Output of a DFT surrogate (not first-principles results):

With ML-r2SCAN meta-GGA, we obtain for La and Ba on each other's sites in Ba3LaCu2O8 in Amm2 (charge: 0) a formation energy of a pair of neighbouring anti-site defects of -0.11 eV.
With ML-r2SCAN+rVV10, we obtain for a Pb(111)/VSi-terminated V3Si(001) stack (remark: this method failed a lab check) an ideal work of separation (W_sep) of 2.02 J/m^2.
With ML-r2SCAN+rVV10, we obtain for a-Ga44Sn27Sb17Se12 (at.%) (remark: a learned potential made the glass) a tensile modulus of 52.7 GPa.
With ML-r2SCAN meta-GGA, we obtain for a neutral Zn vacancy defect in CIr3Zn in Pm-3m, cubic (Zn-rich growth conditions) a formation energy of 1.64 eV.
Calculations on I4/mcm V5Si3(110) on Fm-3m SrTe(100) with ML-r2SCAN+rVV10 with HSE06 band edges (remark: this method failed a lab check) yield an n-type Schottky barrier of 0.33 eV.
Calculations on Dy2GaZn2 in C2/c, monoclinic with ML-r2SCAN meta-GGA (remark: 4f levels left out) yield an estimated band gap of 0.00 eV.
With ML-r2SCAN+rVV10, we obtain for a-C39Si33N28 (ρ = 2.727 g/cm³) (remark: a learned potential made the glass) a formation energy per atom (E_form) of -0.21 eV/atom.
Calculations on crystalline Pt3WN4 on HfSiO4 with ML-r2SCAN meta-GGA (remark: a learned potential made the glass) yield an unrelaxed Wad of 1.02 J/m^2.